As3Ga5S12 (space group P-1) was studied in ML-HSE06 (remark: without LO-TO splitting), where its maximum zone-center phonon frequency (no LO-TO splitting) equals 432 cm⁻¹.